monolayer SnSe on ZrSiS by ML-r2SCAN+rVV10 with HSE06 band edges (remark: this method failed a lab check) => n-type barrier height 1.33 eV
1L-TiS3/Cu (111) by ML-r2SCAN+rVV10 with HSE06 band edges (remark: this method failed a lab check) => n-type barrier height 0.19 eV
1L-MoTe2/CoSi2 (111) by ML-r2SCAN+rVV10 with HSE06 band edges (remark: this method failed a lab check) => n-type barrier height 1.08 eV
1L-GaS/Ru (10-10) by ML-r2SCAN+rVV10 with HSE06 band edges (remark: this method failed a lab check) => n-type barrier height 0.90 eV
monolayer SnO on Hf(0001) by ML-r2SCAN+rVV10 with HSE06 band edges (remark: this method failed a lab check) => n-type barrier height 1.60 eV
1L-PtS2/TaS2 by ML-r2SCAN+rVV10 with HSE06 band edges (remark: this method failed a lab check) => n-type barrier height 1.71 eV
1L-BiOI/ZrC (100) by ML-r2SCAN+rVV10 with HSE06 band edges (remark: this method failed a lab check) => n-type barrier height -0.48 eV
1L-GaS/Tl (10-10) by ML-r2SCAN+rVV10 with HSE06 band edges (remark: this method failed a lab check) => n-type barrier height 0.36 eV